Rough figures, taken from calculations and perturbed at random

Within approximate HSE06, the complex formed by an interstitial H atom and a single vacancy in cubic diamond (C) is found to have a binding energy (energy released on pairing) for neutral defects of 5.84 eV.